# ML estimates for known or invented materials (not simulated directly)

ML-r²SCAN predicts that orthorhombic Ag2GeS4Sr (I222) (remark: without LO-TO splitting) has a highest phonon wavenumber at q = 0 (without LO–TO splitting) of 384 1/cm.